Estimates, from a fitted model

ML-estimated lattice constant [Å]
MnBrF [P4/nmm, no. 129]: 3.931
Zn2Co0.95Ni0.05SbO6 [R3]: 5.125
Ba0.96NiAu0.04SF [P4/nmm]: 4.116
BaNa2GeO4 [I-4]: 6.55
BaFe$_{2}$As$_{0.23}$P$_{1.77}$ [I4/mmm, no. 139]: 3.884
CsPb0.96K0.04F2.9 [Pm-3m]: 5.109
BiTeI$_{0.9}$Br$_{0.1}$ [P3m1, no. 156]: 4.372
Al$_{4}$IrSmSi$_{2}$ [P4/mmm, no. 123]: 4.099